Nb3Sn6Ge2Rh (R3m)
functional: ML-DFT (r2SCAN)
predicted band gap: 0.00 eV